# Estimates from a network trained on simulations for real and hypothetical materials (not first-principles results)

| compound | symmetry | method | cohesive energy [eV/atom] |
|---|---|---|---|
| Ba-Rh-Sn compound Ba3Rh3Sn | Cmcm, orthorhombic | ML-r2SCAN | 4.07 |
| K3Te4 (potassium telluride) | I-43d, cubic | ML-r2SCAN+rVV10 | 2.60 |
| Ba3GdScTe6 (barium gadolinium scandium telluride) | R-3c, rhombohedral | ML-r2SCAN+rVV10 | 4.62 |
| Mg3Fe2Pd18 | Fd-3m | ML-r2SCAN | 4.15 |
| Nb-Au compound Nb3Au4 | P4/nmm, tetragonal | ML-r2SCAN | 4.86 |
| Nb3CoRh4 | Pmma | ML-r2SCAN | 6.11 |
| CaZnSn2S4 (calcium zinc tin sulfide) | R-3m, rhombohedral | ML-r2SCAN+rVV10 | 3.84 |
| Cu-Ru-In compound Cu4Ru5In | P4/mmm, tetragonal | ML-r2SCAN | 4.68 |
| BaSrS2 (barium strontium sulfide) | R-3m, rhombohedral | ML-r2SCAN+rVV10 | 5.04 |
| Ti11Si5N16 | Pm, monoclinic | ML-r2SCAN | 6.36 |
| Ca-Pd compound Ca7Pd3 | P63mc, hexagonal | ML-r2SCAN | 3.13 |
| Pb2TiO5 (lead titanium oxide) | P3m1, trigonal | ML-r2SCAN+rVV10 | 5.13 |
| BaLaGaTe2Se | Cmcm, orthorhombic | ML-r2SCAN+rVV10 | 4.48 |
| La-Ni-Al compound LaNi2Al3 | Cmcm, orthorhombic | ML-r2SCAN | 4.62 |
| ZrAg2Zn5 | I4/mmm | ML-r2SCAN | 2.48 |
| LaLu3V4O16 (lanthanum lutetium vanadium oxide) | P-4m2, tetragonal | ML-r2SCAN | 6.62 |
| CsNaSc2Ir10Ge4 | P4/mmm, tetragonal | ML-r2SCAN | 5.81 |
| Sr4Li8Ag2Ge12Au | P-3m1 | ML-r2SCAN | 3.26 |
| TaMo17RhS35 | Cm | ML-r2SCAN+rVV10 | 5.06 |
| P3Bi2 | P2221, orthorhombic | ML-r2SCAN | 2.91 |
| HgPtTe5 (mercury platinum telluride) | R3m, rhombohedral | ML-r2SCAN+rVV10 | 2.91 |
| Sc-Mo-Os compound Sc2MoOs3 | P-3m1, trigonal | ML-r2SCAN+rVV10 | 7.03 |
| Ca-Zn-Ga-Ni compound Ca7ZnGa32Ni8 | C2/m, monoclinic | ML-r2SCAN | 3.39 |
| Y12Hg4Te7Au2Se3S4 | P4/mmm, tetragonal | ML-r2SCAN+rVV10 | 4.71 |